Surrogate-model predictions

ML-r2SCAN predicts that Be on interstitial sites, q = 0 in zinc-blende CdTe has an activation energy for migration of 0.66 eV.
estimated HSE06 gives B interstitial, q = +1 in rutile GeO2 a kinetic barrier to long-range diffusion of 1.53 eV.